- Zr2N2C (P63/mmc): ML-r²SCAN (remark: without LO-TO splitting) maximum zone-center phonon frequency (no LO-TO splitting) 1520 cm-1
- YSbSe3 (P-1), neutral yttrium vacancy (V(Y)), Y-rich chemical potentials: ML-r2SCAN+rVV10 defect formation energy 7.26 eV
- ML PbI2 on a VS2 electrode: ML-r2SCAN+rVV10 unrelaxed interfacial cleavage energy 0.21 J m-2
- a-Te0.73Nb0.27O2.135: ML-r2SCAN with HSE06's shift (remark: a learned potential made the glass; this method failed a lab check) predicted Tauc optical gap 3.56 eV